Estimates, from a fitted model

# ML-estimated volume per atom [Å^3]
LaIn₂Zn₃: 21.5
TlBr2HO7: 14.97
La3AgGeS7: 23.0
Fe(ClO3)3: 14.56
K₂Ni₂(SeO₄)₃: 14.21
V₂AlSe₂: 18.12
TlH₇C₄O₆: 10.47
ClInTe: 31.7
F₄FeH₄O₂Rb: 11.97
Cs₄Si₂₃: 21.3
CsMgSb [P4/nmm]: 35.9
NiAgV₃O₉: 12.69
HfAg₃ [Pmmn]: 17.90
SnV₂S₇: 20.6
PdSnH₁₂O₆F₆ [R3̄]: 9.59
H₄C₁₂S₄Br₂Cl₂O₂: 15.56